Rough figures, taken from calculations and perturbed at random

According to approximate HSE06, the Si_{Zr}-Hᵢ complex in monoclinic zirconium dioxide has a transition level above valence band (+1/-1) of 3.71 eV.

According to approximate HSE06, the Al_{Ge}-As_{Ge} complex in diamond-cubic germanium [Fd-3m, cubic] has a binding energy (positive if they attract) (Al_Ge(-1) + As_Ge(+1) → Al_Ge–As_Ge(0)) of 0.73 eV.